ML estimates for possibly hypothetical materials.

ML-r²SCAN run on AsFeGe2Mn2Ni2 (space group Cm) finished: absorptive part of the interband relative permittivity at 0.75 eV = 33.4
ML-r2SCAN+rVV10 run on amorphous In40Ga26Co18Sn16 oxide (remark: a learned potential made the glass) finished: average coordination number of the cations = 5.28